non-crystalline aluminum silicon hafnium oxide (Si/(Al+Si+Hf) = 0.08, Hf/(Al+Si+Hf) = 0.07); ML-r2SCAN+rVV10 (remark: a learned potential made the glass); material density 3.70 g/cc
non-crystalline Si-Al-O-N (cation ratio Si:Al = 97:3, N/(N+O) = 0.85); ML-r2SCAN+rVV10 (remark: a learned potential made the glass); material density 2.98 g/cc
non-crystalline InSnAlOx (In:Sn:Al = 47:29:24); ML-r2SCAN+rVV10 (remark: a learned potential made the glass); material density 6.08 g/cc
non-crystalline Co–Ta–B (52 at.% Co, 6 at.% Ta and 42 at.% B); ML-r2SCAN (remark: a learned potential made the glass); material density 8.70 g/cc
amorphous W49Ge19Zr17Hf15; ML-r2SCAN (remark: a learned potential made the glass); material density 13.55 g/cc
non-crystalline PLaOx (P:La = 70:30); ML-r2SCAN+rVV10 (remark: a learned potential made the glass); material density 3.74 g/cc
non-crystalline Zr-Si-O-N (cation ratio Zr:Si = 64:36, N/(N+O) = 0.5); ML-r2SCAN+rVV10 (remark: a learned potential made the glass); material density 4.73 g/cc
non-crystalline TiTaNbLaOx (Ti:Ta:Nb:La = 36:25:24:15); ML-r2SCAN+rVV10 (remark: a learned potential made the glass); material density 5.57 g/cc
amorphous Bi54Pb24Zr22 oxide; ML-r2SCAN+rVV10 (remark: a learned potential made the glass); material density 7.63 g/cc
amorphous Mo66Ni34; ML-r2SCAN (remark: a learned potential made the glass); material density 9.87 g/cc
non-crystalline Ge–Si–Te–S (65 at.% Ge, 10 at.% Si, 7 at.% Te and 18 at.% S); ML-r2SCAN+rVV10 (remark: a learned potential made the glass); material density 4.47 g/cc
amorphous Mo46Bi43Hf11; ML-r2SCAN (remark: a learned potential made the glass); material density 10.35 g/cc
amorphous Sb24P14Se62; ML-r2SCAN+rVV10 (remark: a learned potential made the glass); material density 4.66 g/cc
non-crystalline HfMgSnOx (Hf:Mg:Sn = 53:25:22); ML-r2SCAN+rVV10 (remark: a learned potential made the glass); material density 7.65 g/cc
non-crystalline tin bismuth oxide (Bi/(Sn+Bi) = 0.14); ML-r2SCAN+rVV10 (remark: a learned potential made the glass); material density 6.82 g/cc
amorphous Hf74Mg14Y12 oxide; ML-r2SCAN+rVV10 (remark: a learned potential made the glass); material density 8.40 g/cc
non-crystalline NbHfTeOx (Nb:Hf:Te = 54:37:9); ML-r2SCAN+rVV10 (remark: a learned potential made the glass); material density 6.03 g/cc
non-crystalline In-Zn-Ga-O (cation ratio In:Zn:Ga = 70:20:10); ML-r2SCAN+rVV10 (remark: a learned potential made the glass); material density 6.55 g/cc
non-crystalline lanthanum aluminum scandium oxide (La0.47Al0.3Sc0.23O1.5); ML-r2SCAN+rVV10 (remark: a learned potential made the glass); material density 5.03 g/cc
amorphous Te58Hf32Ga10 oxide; ML-r2SCAN+rVV10 (remark: a learned potential made the glass); material density 6.35 g/cc
non-crystalline Si-Ca-O-N (cation ratio Si:Ca = 71:29, N/(N+O) = 0.36); ML-r2SCAN+rVV10 (remark: a learned potential made the glass); material density 2.80 g/cc
non-crystalline SnZnAlSiOx (Sn:Zn:Al:Si = 30:28:22:20); ML-r2SCAN+rVV10 (remark: a learned potential made the glass); material density 4.74 g/cc
amorphous Ge10Se38Te52; ML-r2SCAN+rVV10 (remark: a learned potential made the glass); material density 5.11 g/cc
non-crystalline HfNbTeTaOx (Hf:Nb:Te:Ta = 64:18:13:5); ML-r2SCAN+rVV10 (remark: a learned potential made the glass); material density 7.75 g/cc